These calculated values have been blurred a little, so none is exact.

Using approximate DFT-HSE06, we find that the E_bind (V_Si[0] + V_Si[0] → (V_Si–V_Si)[0], isolated defects minus complex) for the vacancy–vacancy complex (V_Si–V_Si) in zinc-blende Si₀.₅Ge₀.₅ (compositionally ordered alloy) (remark: v_Si–v_Si(0) can rearrange into a lower defect; v_Si–v_Si can rearrange into a lower defect) is about 1.11 eV.
The conduction band offset ΔE_c (positive if lower in In₀.₇₅Ga₀.₂₅As₀.₂₅P₀.₇₅) obtained with approximate HSE06 with spin–orbit coupling for In0.75Ga0.25As0.25P0.75/Al0.625Ga0.375As0.625P0.375 on GaAs0.75Sb0.25(110) is 0.66 eV.
For P migration by the interstitial mechanism in WS2 (P63/mmc, bulk 2H, charge -1), approximate DFT-HSE06 gives the migration barrier in the (0 0 1) plane as 2.55 eV.
Within the approximate DFT-HSE06 approximation, the metastable acceptor level (0/-1) below E_c for a C atom occupying a Si lattice site in β-silicon nitride (P6₃/m, hexagonal) takes the value 1.45 eV.
With the approximate DFT-HSE06 functional, the interfacial segregation energy relative to bulk GaAs for a substitutional Sb impurity (As or P site) at the In₀.₅Ga₀.₅P/GaAs(001) interface (1.56×10¹⁴ atoms/cm²) works out to about 0.05 eV.
[approximate DFT-r2SCAN] The GB segregation energy E_seg per defect for the P-doped Cu Σ5(310) GB (interstitial site 1) is about -0.25 eV.
With approximate DFT-HSE06, the double acceptor level (-1/-2) above E_v for the C–C complex (C_O–C_O) in α-alumina (R3̄c, rhombohedral) (remark: a level of C_O–C_O may be missing) is about 4.81 eV.
